Within ML-r2SCAN, a Pt3Sn/a-Al2O3 gate stack (remark: a learned potential made the glass) is found to have an unrelaxed work of separation of 0.91 J m⁻².

Within ML-r2SCAN, Ac3In on amorphous SiO2 (remark: a learned potential made the glass) is found to have an unrelaxed work of separation of 2.49 J m⁻².